Rough figures, taken from calculations and perturbed at random

Q: What does approximate HSE06 give for the +1 state of interstitial Au in SiC [F-43m] (3C)?
A: The migration barrier (in all three dimensions) is 1.53 eV.